ML-r2SCAN+rVV10 predicts that amorphous Sb15Ge4S70Te11 (remark: a learned potential made the glass) has a Young's modulus of 15.7 GPa. ML-r2SCAN predicts that EuAlF₅ (europium aluminum fluoride) [P2₁2₁2₁, #19] has an electron effective mass of 0.54 electron masses.